Estimated by a model fitted to DFT

Compound; Symmetry; Case; Method; Remark; 0/-1 charge-state transition energy above the VBM [eV]
monoclinic HfO2; P21/c; Be on the Hf site paired with Lu on the Hf site; ML-estimated HSE06; shallow levels aren't counted; 1.02